In place of calculations or measurements, all entries below give a machine-learned model's estimate of what the named method would yield. Some random noise has been added.

The entry for a pair made of an aluminum atom occupying a germanium lattice site and a scandium atom occupying a germanium lattice site in zinc blende SiGe (an ordered alloy) records the estimated DFT-HSE06 binding energy Eb (> 0 is attractive) for neutral pair from neutral constituents as 0.65 eV.
For NiAl(110)/TiO2-terminated cubic perovskite-structured SrTiO3(001) with aluminum at a coverage of 1/4 ML between film and substrate (remark: this method failed a lab check: a work of adhesion's change between two substrates), we find the estimated r2SCAN+rVV10 work of separation (relaxed separated slabs minus the joined interface, per unit area, with the impurity on its preferred side) to be 2.2 J m⁻².
The entry for a substitutional Ta impurity adjacent to a Mn interstitial defect (Ta_Ge–Mnᵢ) in diamond-cubic germanium records the estimated DFT-HSE06 binding energy (positive if bound) for neutral pair from neutral constituents as 2.3 eV.
When a-Al0.6Hf0.4O1.7 on SiGe(001) with substitutional magnesium on the Si site at the interface (remark: an idealized interface; a learned potential made the glass) is treated with estimated DFT-r2SCAN, the segregation energy (negative when the best interface site is more stable than a site inside the semiconductor) is about -1.0 eV.
The segregation energy per dopant atom obtained with estimated DFT-r2SCAN for a single copper interstitial located at the SiGe(001)/a-Hf0.7Al0.3O1.59N0.18 boundary (remark: an idealized interface; a learned potential made the glass) is about -0.88 eV.
Density functional theory with estimated r2SCAN+rVV10 puts the work of adhesion (energy per area to part the interface into relaxed surfaces, leaving the impurity where the energy is lower) for Ir(001) in contact with B-type pentoxide-structured Ta2O5(110) across an interface containing 2/3 ML of manganese (remark: this method failed a lab check: a work of adhesion's change between two substrates) at 2.84 J m⁻².
